According to ML-HSE06+D3, GdCsS4 [No. 125] has a predicted band gap of 2.05 eV.
At the ML-r2SCAN+rVV10 level, In4Ba4KCs3Cl24 [No. 4] shows an electron effective mass m* of 0.73 m_0.